Within ML-r2SCAN, Ba3Sr3Al4O12 (Fdd2) is found to have a high-frequency dielectric constant of 3.22. Sr2La2Se5 (Cmcm) was studied in ML-r2SCAN, where its ion-clamped dielectric constant (r²SCAN) equals 5.91. Within ML-r2SCAN, MgGa3GeP5 (I-42d) is found to have an ion-clamped dielectric constant (r²SCAN) of 9.1. Within ML-HSE06, Pr2Ti3Cd3Cl2O11 (P-1) is found to have a high-frequency dielectric constant of 4.36. Within ML-r2SCAN, NaScS2 (I4/mcm) is found to have an ion-clamped dielectric constant (r²SCAN) of 5.54. Within ML-HSEsol, GeBN2Cl (P2_1) is found to have a high-frequency dielectric constant of 3.19. Within ML-HSE06, ScNb3(VO4)6 (R3) is found to have a high-frequency dielectric constant of 4.13. Within ML-r2SCAN+U and HSE06, CeAc2NiO6 (C2/m) is found to have a high-frequency dielectric constant of 4.76. Within ML-HSE06, MgB4O7 (Ibam) is found to have a high-frequency dielectric constant of 2.87. Sr3CaS2O2 (Amm2) was studied in ML-HSE06, where its high-frequency dielectric constant equals 3.92. Be2CO4 (I-42d) was studied in ML-r2SCAN0, where its high-frequency dielectric constant equals 2.73. Within ML-r2SCAN, Sm2CF2 (P-3m1) is found to have a high-frequency dielectric constant of 6.86. Within ML-r2SCAN, SrC2 (C2/m) is found to have an ion-clamped dielectric constant (r²SCAN) of 3.32. Within ML-r2SCAN and r2SCAN+rVV10, BaLi2GeSe4 (C2/c) is found to have a high-frequency dielectric constant of 5.22. Li7Zn21Ga7PbS36 (P-1) was studied in ML-r2SCAN, where its ion-clamped dielectric constant (r²SCAN) equals 5.28. K2Mo3O10 (C2/c) was studied in ML-r2SCAN, where its high-frequency dielectric constant equals 3.10.